Estimates, from a fitted model

For each compound: ML-estimated electron effective mass [m₀]; ML-estimated bulk modulus [GPa]; ML-estimated θ_D [K]; ML-estimated enthalpy of formation [eV/atom]; ML-estimated band gap [eV]
Li₂O₈Se₂Zn: 0.55 47.3 360 -1.42 4.88
Sn0.7Pb0.3Se: 0.083 49.2 200 -0.45 0.28
ordered Al₀.₂₅In₀.₇₅As: 0.0501 63 270 -0.37 0.95
Pb₀.₉₈Eu₀.₀₂Te: 0.057 41.0 170 -0.39 0.35
Pb₀.₈₈Sn₀.₁₂Se: 0.0475 52 170 -0.49 0.09
Ca₂CuTeO₆: 12.4 128 460 -2.16 2.72
Mn5Cu5Se3O20: 2.44 88 390 -1.34 1.79
PrP₅ (praseodymium pentaphosphide): 0.52 51 320 -0.67 0.62
AuAsS4: 0.69 15.0 160 -0.06 1.67
LaSbO₄ (lanthanum orthoantimonate): 0.57 111 380 -2.67 3.95
BiSeCl: 0.382 30.0 150 -0.67 1.52
TiAg₃Te₄: 1.72 23.0 140 -0.33 0.80
Rb2Se2S: 0.70 17.1 160 -0.94 1.74
HfBr₄ (hafnium(IV) bromide): 2.14 11.7 120 -1.58 4.01
Na3SrZn2As3: 0.165 39.2 280 -0.68 1.08
IrI₃ (iridium triiodide): 1.12 22.8 130 -0.22 1.47
TlZn5S8: 0.52 51 280 -0.70 2.27
In₀.₀₂Ga₀.₉₈As: 0.055 73 340 -0.41 1.38
Pr2CoTe4: 0.63 53 210 -1.22 0.43
Mn₂Sb₂Se₃O₂: 0.57 38.6 200 -0.94 1.29
GeC (germanium carbide): 0.376 198 740 0.12 2.58
MgAg₄Bi₂Se₆: 0.219 51 170 -0.39 0.67
Mg3Cd13Bi2Te15S4: 0.355 36.3 160 -0.56 1.27
DyClS: 0.95 42.4 230 -2.47 3.53
KSe (dipotassium diselenide): 0.472 18.3 190 -1.10 1.70
GaAs₀.₆₁Sb₀.₃₉: 0.0419 67 310 -0.32 0.81
KBeSb: 0.453 31.2 280 -0.32 1.39